Surrogate-model predictions

Q: What does surrogate HSE06 give for a nearest-neighbor pair of sulfur substituting for silicon and oxygen in place of one carbon atom in 4H-SiC (remark: shallow levels aren't counted)?
A: The energy of the +2/+1 transition above the valence band top is 2.06 eV.

Task: estimate the surrogate HSE06 result for the first-neighbour pair formed by the Sn-on-Ga substitution and the O-on-Ga substitution in β-Ga2O3 (remark: shallow levels aren't counted).
Answer: ε(+2/+1) referenced to the valence band edge 2.13 eV

Q: What does estimated HSE06 give for a complex of Cd in place of one Hf atom and an extra, interstitial O atom in polar orthorhombic HfO2 (remark: shallow levels aren't counted)?
A: The energy of the 0/-2 transition above the valence band top is 1.54 eV.

Task: estimate the ML-predicted HSE06 result for the Al monovacancy as a nearest neighbour of the As_O substitutional defect in α-Al2O3 (remark: shallow levels aren't counted).
Answer: transition level above valence band (+4/+2) 1.47 eV

Task: estimate the estimated HSE06 result for Ag in place of one Si atom paired with Co substituting for Si in diamond cubic Si in Fd-3m (remark: shallow levels aren't counted).
Answer: thermodynamic charge transition level (0/-1) from the valence band 0.74 eV

Task: estimate the surrogate HSE06 result for the Al_Si-Mo_Si pair in orthorhombic Si2N2O (remark: shallow levels aren't counted).
Answer: +1/0 level relative to the VBM 2.12 eV

Task: estimate the surrogate HSE06 result for a Mn atom at an interstitial site beside Hf in place of one Zr atom in monoclinic ZrO2 in P21/c (remark: shallow levels aren't counted).
Answer: ε(+1/0) referenced to the valence band edge 3.47 eV

Q: What does ML-estimated HSE06 give for the nearest-neighbour pair of substitutional Hf on the Si site and the Be_i defect in quartz (SiO2) in P3221 (remark: shallow levels aren't counted)?
A: The transition level above valence band (+2/0) is 4.78 eV.

Q: What does ML-predicted HSE06 give for the O interstitial next to the Ba-on-Al substitution in 2H-AlN (remark: shallow levels aren't counted)?
A: The +1/0 charge-state transition energy above the VBM is 1.19 eV.

Task: estimate the surrogate HSE06 result for one Cu atom in an interstitial position and one Cl atom in an interstitial position on neighbouring sites in cubic BN (remark: shallow levels aren't counted).
Answer: transition level above valence band (+1/0) 3.38 eV

Q: What does ML-predicted HSE06 give for the nearest-neighbour pair of Sc occupying one Ga site and the Mn_i defect in wurtzite GaN (remark: shallow levels aren't counted)?
A: The E(+1/0) − E_VBM is 2.29 eV.

Q: What does ML-estimated HSE06 give for a nearest-neighbor pair of a N_O substitution and Mg at an Y site in bixbyite Y2O3 (remark: shallow levels aren't counted)?
A: The transition level above valence band (-1/-2) is 3.07 eV.